Estimated by a model fitted to DFT

formula	space group	case	functional	migration barrier [eV]
rutile TiO2	-	migration of the indium interstitial, 1+ charge state	ML-predicted HSE	1.23
tetragonal SnO	-	migration of the beryllium interstitial, 2+ charge state	surrogate r²SCAN	0.78
ZrSiO4	I41/amd	Ag migration by the interstitial mechanism, zircon-type, charge 0	estimated r²SCAN	0.06
zinc-blende BAs	-	migration of the hafnium interstitial, neutral charge state	ML-predicted HSE	2.75